Machine-learning estimates, not calculations

Ir (111) with a Zr₂Se (100) overlayer by estimated r2SCAN+rVV10 -> work of separation 3.34 J/m²